Estimates, from a fitted model

For each compound: ML-estimated band-gap energy [electronvolts]; ML-estimated Debye temperature Θ_D [K]; ML-estimated melting point [K]
Sm3Al4In3S15: 2.24 290 1349
CuTi0.57Fe1.43S4: 0.23 340 1241
Pr4Cs2Cu4S9 (C2/m): 1.84 260 1399
Rb2Ag2SiSe4: 2.51 160 1031
Ba2SrSO6: 5.26 340 1863
LiCo3Sn2O6: 1.69 350 1353
BaPt2C2O6Cl2: 2.80 190 977
Ge3Bi2Sb4Te9Se3: 0.40 180 826
KICl2O2: 3.55 160 525
HfBi2Br10: 2.60 120 627
SnSi2N4 (Fd-3m): 3.38 730 1709
RbYS2O6: 5.79 290 1030
LaMg2VAs4: 0.49 290 1489
ZnS0.07Se0.93: 2.65 280 1695
Tl2Ga5AgSb2S12: 2.25 210 1002
ZnPH5O5 (P2_12_12_1): 6.30 350 582
BaS2O7: 7.87 260 784
Tl2MoI4O14: 3.14 200 699
PTeFe: 0.31 490 1311
Ba2SnTe2Se2: 1.26 160 1297
MnSe1.5Te0.5O6: 3.00 310 947
K2Ni3S0.75Se3.25: 0.86 190 1170
Pr(InO2)3: 3.11 400 2119
Rb3.88K0.12GeO4: 4.09 210 1072
BaCd0.7Hg0.3GeS4: 3.14 220 1249
Cu3PS1.7Se2.3: 1.74 290 1011
Er2CoSe4 (C2/m): 1.14 220 1612
BiIF6: 3.26 170 503
Cu2Sn0.04Ge0.96S3: 1.55 320 1058
BaZr0.01Nb0.99NO2: 1.87 420 1835
Li2ZnGeTe4: 1.00 190 907
Bi1.46Sb0.54Te3: 0.15 160 859